Estimates from a network trained on simulations for materials that may not exist:

melt-quenched amorphous 49.7ZrO<sub>2</sub>·46.6TiO<sub>2</sub>·3.6Bi<sub>2</sub>O<sub>3</sub> by ML-r2SCAN with HSE06's shift (remark: a learned potential made the glass; this method failed a lab check) → predicted Tauc optical gap 4.11 eV
PdCr2Te4 (Fd-3m) by ML-r2SCAN+rVV10 → modulus of rigidity (G) 15.0 GPa
C<sub>7</sub>H<sub>9</sub>AuCl<sub>2</sub>N (C2/m, No. 12) by ML-r2SCAN+rVV10 → m<sub>e</sub>* 2.9 m_0
ZnSiWO<sub>6</sub> (P312, No. 149) by ML-r2SCAN, quasi-harmonic to first order → r²SCAN orientation-averaged coefficient of linear thermal expansion at room temperature 9.5 ×10⁻⁶ K⁻¹
CaMg<sub>3</sub>Ag<sub>8</sub>O<sub>8</sub> (P-1, No. 2), T = 300 K by ML-DFT (r2SCAN) → lattice thermal conductivity without isotope scattering 1.83 W m-1 K-1
Sn(100) [I4<sub>1</sub>/amd]/Ag<sub>2</sub>SiS<sub>3</sub>(10-1) [P2<sub>1</sub>/c] by ML-r2SCAN+rVV10 (remark: this method failed a lab check) → work per unit area to separate the interface into two free surfaces 0.52 J m-2
a-Co<sub>69</sub>Zr<sub>21</sub>P<sub>10</sub> by ML-DFT (r2SCAN) (remark: a learned potential made the glass; the modulus is about 15% above a fully relaxed glass's) → Young's modulus E 142 GPa
monolayer PdS<sub>2</sub>/RuO<sub>2</sub>(110) interface by ML-r2SCAN+rVV10 → unrelaxed work of separation W<sub>sep</sub> 0.50 J m-2
L21 PrAu2In by ML-DFT (r2SCAN) → modulus of rigidity (G) 18.3 GPa
Sr<sub>5</sub>V<sub>2</sub>N<sub>6</sub> (C2/c, No. 15), vanadium-on-Sr antisite defect, at the allowed chemical potentials that minimize its formation energy by ML-r2SCAN with HSE06 band edges (remark: further charges may be stable) → formation energy (E<sub>F</sub> = E<sub>g</sub>/2) 2.48 eV
HgPbP<sub>14</sub> (Pnma, No. 62), point defect Si<sub>P</sub> by ML-hybrid DFT (HSE06) (remark: further charges may be stable) → ε(+1/0) − E<sub>v</sub> 0.49 eV
Al in W at 800 K by ML-DFT (r2SCAN) → GB segregation free energy -0.54 eV